Calculated results with some random noise added

ZnS, Ti_Zn–V_Zn complex in charge state 0, zinc-blende; approximate r2SCAN; migration energy (in all three dimensions) 1.62 eV
GeO2 [P3121], interstitial Ag diffusion, α-quartz, charge +1; approximate HSE06; energy barrier for diffusion (excluding formation) (along [0 0 1]) 0.01 eV
WSe2, interstitial N atom [-1], bulk 2H; approximate r2SCAN; migration enthalpy (within the (0 0 1) plane) 2.5 eV
C [Fd-3m], 0 state of the interstitial Ar atom, diamond-cubic; approximate r2SCAN (remark: At the highest saddle the closed shell isn't the lowest electronic state); diffusion barrier (in all three dimensions) 3.34 eV